Estimates from a network trained on simulations for known or invented materials

ML-DFT-r2SCAN predicts that amorphous Co52Y33P15 alloy (remark: a learned potential made the glass) has an E_form of -0.35 eV atom⁻¹.
ML-r2SCAN+D4 gives Ti2PSe2 (No. 166) a bulk modulus K of 47.3 GPa.
ML-r2SCAN+rVV10 with HSE06 band edges predicts that CdO(100) contacted by Al(110) (remark: this method failed a lab check) has an n-type Schottky barrier height of -1.05 eV.
ML-r2SCAN+rVV10 predicts that monolayer GeS on NiAl(110) has a work per unit area to rigidly separate the interface of 1.31 J m-2.